Properties predicted by machine learning.

| Crystal | Symmetry | System | Method | Remark | Result |
|---|---|---|---|---|---|
| GeO12Sb2Ta2Ti | P1, triclinic | - | ML-r²SCAN, quasi-harmonic to first order | - | average linear CTE at 300 K (r2SCAN) 5.3 ppm/°C |
| NbN(100)/single-layer ZrSe2 | - | - | ML-r²SCAN+rVV10 | - | ideal work of separation (unrelaxed) 1.42 J m-2 |
| IrSn on CdZnTe2(001) | - | - | ML-r2SCAN | - | interfacial energy per unit area (γ_int) 0.84 J m-2 |
| In2MgSb4Sn | Pmn2_1, orthorhombic | - | ML-r²SCAN+rVV10 | - | shear modulus of elasticity 19.1 GPa |
| GeRb5Sb3 | Pnma, orthorhombic | - | ML-r²SCAN+rVV10 | - | effective mass (holes) 1.94 mₑ |
| H12Ho3NdO12 | P-6, hexagonal | - | ML-HSE06 | 4f levels left out | predicted energy band gap 5.50 eV |
| amorphous Ga0.7Ti0.3O1.65 on 4H-SiC | - | - | ML-r²SCAN with hybrid band edges | a learned potential made the glass; this method failed a lab check | CBO (Ga0.7Ti0.3O1.65 relative to 4H-SiC) -0.07 eV |
| Ag3Sc2Sm | P4/mmm, tetragonal | - | ML-r2SCAN | - | incompressibility 79 GPa |
| largely disordered Pt3Ba on amorphous Al2O3 | - | - | ML-r2SCAN | a learned potential made the glass | work of separation W_sep without relaxation 1.84 J m-2 |
| AlNi3NpS2 | Cm, monoclinic | (111) surface plane | ML-RPBE | - | RPBE ΔE_ads(*H) -0.43 eV |
| CsF2NO4Se2 | P2_1/c, monoclinic | (001) surface plane, from the bulk band edges | ML-HSE06 | - | IP 8.29 eV |
| a-SiO2/a-HfO2 (oxide layer: 50% In + 50% P) | - | - | ML-r2SCAN | a learned potential made the glass; this method failed a lab check; the HfO2 is largely crystalline | ΔVth -0.257 V |
| Bi | R-3m, rhombohedral | single zinc impurity atom | ML-r²SCAN+rVV10 | - | solution energy E_sol (elemental solute reference) 0.89 eV |
| BiLa2Mg6O18PSb2 | Pnma, orthorhombic | Mg interstitial migration, ion charge: 2, path: the easiest | ML-HSE06 on a learned potential's paths | - | migration energy 0.99 eV |
| I-42d CuPN2(101) on P-3m1 Ge2Sb2Te5(0001) | - | - | ML-r²SCAN+rVV10 with HSE06 band edges | - | hole barrier from CuPN2 into Ge2Sb2Te5 -1.15 eV |
| CrNi6O12Te | Cmcm, orthorhombic | - | ML-HSE06, on the structure from r²SCAN+U | - | clamped-ion dielectric permittivity ε(∞) 5.16 |
| Mn2NiPt5 | I4/mmm, tetragonal | - | ML-r2SCAN | - | predicted energy band gap 0.00 eV |
| Bi(0001)/single-layer h-BN | - | - | ML-r²SCAN+rVV10 | - | ideal work of separation (unrelaxed) 0.23 J m-2 |
| B4Mg2Ti | R-3m, rhombohedral | - | ML-r2SCAN | - | shear modulus of elasticity 105 GPa |
| amorphous Bi54Y39Ti7 oxide | - | - | ML-r²SCAN+rVV10 | a learned potential made the glass | Young's modulus (Y) 62 GPa |
| amorphous Si64Al20Sr13Ta3 oxynitride with 36% N | - | - | an ML model of a learned potential | - | density ρ 3.19 g cm⁻³ |
| Ag4Ba3Rb2Se6 | Ima2, orthorhombic | - | ML-HSE06 | - | predicted energy band gap 1.67 eV |
| GeS(100) on Ca3As2O8(0001) [R-3m] | - | - | ML-r²SCAN+rVV10 with HSE06 band edges | - | hole barrier from GeS into Ca3As2O8 2.12 eV |
| glassy Ta0.84Zr0.09La0.07OxNy (N/(N+O) = 0.42) | - | - | ML-r2SCAN | a learned potential made the glass | low-frequency dielectric constant 25.5 |
| junction between Ga0.9375Al0.0625As and GaSb0.375As0.625 (substrate: Ge(110)) | - | - | ML-HSE06+SOC | this method failed a lab check | electron barrier from Al0.0625Ga0.9375As into GaAs0.625Sb0.375 0.05 eV |
| Be2In2Te9Zn4 | Pnma, orthorhombic | - | ML-GW (G0W0@r²SCAN) | - | predicted energy band gap 2.19 eV |
| amorphous Fe46Zr33Al7W14 | - | - | ML-r2SCAN | a learned potential made the glass; the modulus is about 15% above a fully relaxed glass's | Young's modulus (Y) 107 GPa |
| F-43m GaSb(110) on P41212 TeO2(110) | - | - | ML-r²SCAN+rVV10 with HSE06 band edges | - | hole barrier from GaSb into TeO2 2.37 eV |
| junction between Ga0.25In0.75As and Cd0.6875Mg0.3125S0.125Se0.875 (substrate: InP(001)) | - | - | ML-HSE06+SOC | this method failed a lab check | hole barrier from In0.75Ga0.25As into Cd0.6875Mg0.3125S0.125Se0.875 1.12 eV |
| rhombohedral F3Ga | - | V_F defect | ML-r²SCAN with HSE06 band edges | further charges may be stable | E(+/0) - E_VBM 6.06 eV |
| BiRh on amorphous SiO2 | - | - | ML-r2SCAN | a learned potential made the glass; this method failed a lab check | effective work function (EWF) 4.01 eV |
| N5Sc3Ti3 | Cm, monoclinic | V_N^× defect, nitrogen-rich environment | ML-r2SCAN | - | defect formation energy 4.10 eV |